BaInRhPd intermetallic (Pmmn, #59) was studied in ML-r2SCAN+rVV10, where its formation energy equals -0.54 eV/atom.
Within ML-r²SCAN, SmPd4Au4 intermetallic (I4/mmm, #139) is found to have a formation energy of -0.46 eV/atom.
the gadolinium yttrium copper oxide GdYCu2O4 (P-3m1, #164) was studied in ML-r²SCAN, where its formation energy equals -2.55 eV/atom.
the manganese vanadium palladium oxide Mn2V4Pd3O18 (P-1, #2) was studied in ML-r²SCAN, where its formation energy equals -1.79 eV/atom.